These calculated values have been blurred a little, so none is exact

Calculations on the niobium-oxygen pair (Nb_{Hf}–O_{i}) in monoclinic HfO2 with approximate HSE06 hybrid DFT (remark: Nb_Hf–O_i(+1) is lower with its parts further apart) yield a (+1/-1) CTL above the VBM of 2.46 eV.